Surrogate-model predictions for known or invented materials (not first-principles results).

Task: estimate the ML-r²SCAN+U result for Mn2ZrO4 [P4322] (temperature: 300 K).
Answer: lattice thermal conductivity without isotope scattering 6.1 W/mK

Task: estimate the ML-r2SCAN result for the (331) surface of HoIr2Mg [Fm-3m].
Answer: electron work function 3.75 eV

Task: estimate the ML-r²SCAN with HSE06's shift result for amorphous Al81Mo19 oxide (remark: a learned potential made the glass; this method failed a lab check).
Answer: predicted Tauc bandgap E_g 4.00 eV

Q: What does ML-r2SCAN give for GaRhIn [Pnma]?
A: The average linear thermal expansion coefficient at 300 K is 12.9 ppm/°C.

Task: estimate the ML-r²SCAN with HSE06 band edges result for phosphorus replacing sulfur in LaCuS2 [P21/c] (in the growth limit that most favours this defect) (remark: further charges may be stable).
Answer: defect formation energy with E_F halfway between the VBM and CBM 0.94 eV

Task: estimate the ML model of a dielectric-dependent hybrid + spin-orbit coupling result for β-AlIn0.25Ga0.75O3/β-AlGaO3 on β-Ga2O3(001) (remark: this method failed a lab check).
Answer: E_v(β-AlIn0.25Ga0.75O3) - E_v(β-AlGaO3) -0.03 eV

Q: What does ML-r²SCAN+U+rVV10 give for Rb2NaUBr6 [P-1]?
A: The formation energy per atom is -1.86 eV per atom.

Task: estimate the ML-r2SCAN result for amorphous Hf75Ba18Ta7 oxide (remark: a learned potential made the glass).
Answer: static relative permittivity 17.3

Q: What does ML-HSE06 give for AcPaO4 [I41/amd]?
A: The predicted energy band gap is 4.54 eV.

Q: What does ML-r²SCAN with HSE06 band edges give for nitrogen replacing oxygen in CaBiFeO5 [P21/c] (in the growth limit that most favours this defect) (remark: further charges may be stable)?
A: The defect formation energy with E_F halfway between the VBM and CBM is 4.41 eV.

Q: What does ML-r2SCAN give for the (120) surface of Y2CoNi13 [Pbcm]?
A: The electron work function is 4.09 eV.

Q: What does ML-r2SCAN give for Rb6ZrTiMo2O13 [Amm2]?
A: The formation energy per atom is -2.52 eV per atom.

Task: estimate the ML-r²SCAN+rVV10 with HSE06 band edges result for tetragonal AgAlS2(101) on cubic Mg3P2(100).
Answer: E_v(AgAlS2) - E_v(Mg3P2) -0.56 eV

Q: What does ML-HSE06+D3 give for CdAlSbS [Pna21]?
A: The formation energy per atom is -0.53 eV per atom.

Task: estimate the ML-PBEsol + spin-orbit coupling result for Ta2Te [P4/nmm].
Answer: electrical resistivity at 300 K 176 μΩ cm

Task: estimate the ML-HSE06 result for Ca2SrAsN [P21/m].
Answer: formation energy per atom -1.04 eV per atom